| Compound | Space group | Method | Long-wavelength birefringence |
|---|---|---|---|
| Ra2SeS | R-3m | ML-r²SCAN+rVV10 shifted to the HSE06 gap | 0.0025 |